In place of calculations or measurements, all entries below give a machine-learned model's estimate of what the named method would yield. Some random noise has been added.

With surrogate DFT-r2SCAN, the interface segregation energy for the As-on-Si substitution at the CaAl2/Si(111) interface (remark: an idealized interface) is about -1.1 eV.
Next is the Sc_i defect at the Si(110) face beneath a layer of Ag (remark: an idealized interface), where surrogate DFT-r2SCAN puts the interface segregation energy at -2.4 eV.
Property: dopant segregation energy; system: a single Sc interstitial at the buried interface of Y3Si5 (AlB2 type with ordered vacancies)-covered Ge(110) (remark: an idealized interface); surrogate DFT-r2SCAN value: -2.6 eV.
The bulk-to-interface segregation energy obtained with surrogate DFT-r2SCAN for an extra vanadium atom between lattice sites at the interface that Ge(111) forms with W (bcc) (remark: an idealized interface) is -3.5 eV.
Applied to the CaSi (CrB type)/Ge(100) interface with C at a site normally held by Ge (remark: an idealized interface), surrogate DFT-r2SCAN gives the interfacial segregation energy (energy at the preferred interface site, taking the semiconductor interior as zero) as -0.79 eV.
According to surrogate DFT-r2SCAN, the bulk-to-interface segregation energy for As on the Si sublattice at the boundary between Si(100) and a film of Os (remark: an idealized interface) equals about -1.1 eV.
The surrogate DFT-r2SCAN functional places the bulk-to-interface transfer energy (dopant energy at the best interface site minus that in the semiconductor) for an interstitial Cu atom at the plane of contact between CoSi2 (fluorite type) and Ge(111) (remark: an idealized interface) at -1.30 eV.
Density functional theory with surrogate DFT-r2SCAN puts the solute segregation energy (energy with the dopant at its preferred interface site less that with it in the semiconductor) for an interstitial Zr atom at the Si(110) face beneath a layer of Sr5Ge3 (remark: an idealized interface) at -1.9 eV.
